# Properties predicted by machine learning

ML-HSE06 predicts that Li<sub>6</sub>S<sub>2</sub>Se<sub>8</sub>Si<sub>3</sub>Zn (P-1, #2) has a predicted energy band gap of 3.7 eV.
ML-HSE06+D3 gives BClO (Pca2<sub>1</sub>, #29) a predicted energy band gap of 7.5 eV.
ML-HSE06 gives Ba8Se3O4 (C2/m) a predicted energy band gap of 0.0 eV.
ML-HSE06 predicts that S<sub>8</sub>Sc<sub>3</sub>Tl<sub>3</sub>U (R-3m, #166) has a predicted energy band gap of 2.0 eV.
ML-HSE06 gives Ge2SAu (P4/mmm) a predicted energy band gap of 0.0 eV.
ML-HSE06 gives PdSi12Zn6 (R-3) a predicted energy band gap of 0.0 eV.
ML-HSE06 gives AlRbTe<sub>2</sub> (C2/c, #15) a predicted energy band gap of 2.9 eV.
ML-HSE06 gives MgZn2Se2S (Cmc21) a predicted energy band gap of 3.2 eV.
ML-GW (G₀W₀@r2SCAN) gives BaPbW3O11 (P1) a predicted energy band gap of 5.1 eV.
ML-GW (G₀W₀@r2SCAN) predicts that β-H<sub>2</sub>Mg (Pa-3, #205) has a predicted energy band gap of 5.5 eV.
ML-HSE06 gives C<sub>7</sub>Li<sub>2</sub>Zn (Cmmm, #65) a predicted energy band gap of 0.0 eV.
ML-HSE06 gives CuZn3O4 (I4/mcm) a predicted energy band gap of 2.6 eV.
ML-HSE06 gives H<sub>2</sub>O<sub>3</sub>Ti (Cmcm, #63) a predicted energy band gap of 4.5 eV.
ML-G0W0 with spin-orbit coupling predicts that Ca<sub>2</sub>Li<sub>2</sub>Sn<sub>2</sub>Te<sub>5</sub> (P-3m1, #164) has a predicted energy band gap of 1.3 eV.
ML-HSE06 predicts that C<sub>4</sub>Fe<sub>2</sub>K<sub>6</sub>O<sub>16</sub>S (Fddd, #70) has a predicted energy band gap of 4.2 eV.
ML-HSE06 gives CuTeS4 (P2/c) a predicted energy band gap of 0.1 eV.
ML-HSE06 gives Al<sub>6</sub>Ba<sub>4</sub>Te<sub>13</sub> (R32, #155) a predicted energy band gap of 2.4 eV.
ML-HSE06 gives F<sub>36</sub>Li<sub>3</sub>Na<sub>3</sub>Nb<sub>5</sub>Sb (P2<sub>1</sub>/m, #11) a predicted energy band gap of 7.0 eV.
ML-HSE06 with spin-orbit coupling predicts that AgBr<sub>5</sub>I<sub>2</sub>La<sub>6</sub>Rb<sub>3</sub> (Cmce, #64) has a predicted energy band gap of 0.0 eV.
ML-HSE06 predicts that Ge<sub>4</sub>Hf<sub>3</sub>Zr (Pm, #6) has a predicted energy band gap of 0.0 eV.
ML-HSE06 predicts that K<sub>3</sub>S<sub>2</sub>Se<sub>2</sub>Ta (Pnma, #62) has a predicted energy band gap of 3.3 eV.
ML-HSE06 gives SrInSn (P63mc) a predicted energy band gap of 0.0 eV.
ML-HSE06 gives Nb<sub>2</sub>O<sub>11</sub>SiSr<sub>4</sub> (P-1, #2) a predicted energy band gap of 4.5 eV.
ML-HSE06 predicts that Tb8Cu3Te16 (Pnma) (remark: 4f levels left out) has a predicted energy band gap of 0.0 eV.
ML-G0W0 with spin-orbit coupling gives Cu<sub>2</sub>IrO<sub>4</sub> (Amm2, #38) a predicted energy band gap of 0.6 eV.
ML-HSE06 gives BaSrMnTe3 (Cmcm) a predicted energy band gap of 2.1 eV.
ML-DD-r2SCANH with spin-orbit coupling predicts that O<sub>7</sub>Pb<sub>3</sub>Zr<sub>2</sub> (Cmcm, #63) has a predicted energy band gap of 3.3 eV.
ML-HSE06 gives As<sub>3</sub>ClHg<sub>5</sub>O<sub>12</sub> (P6<sub>3</sub>/m, #176) a predicted energy band gap of 2.3 eV.
ML-HSE06 with spin-orbit coupling predicts that Al<sub>3</sub>AsGaSb<sub>3</sub> (Pmn2<sub>1</sub>, #31) has a predicted energy band gap of 1.2 eV.
ML-HSE06 predicts that C<sub>8</sub>H<sub>8</sub>Ca<sub>3</sub>Na<sub>2</sub>O<sub>16</sub> (P-1, #2) has a predicted energy band gap of 6.3 eV.
ML-HSE06 predicts that LaO<sub>6</sub>RuTi (P312, #149) has a predicted energy band gap of 2.7 eV.
ML-HSE06 predicts that ClTe (C2/m, #12) has a predicted energy band gap of 1.5 eV.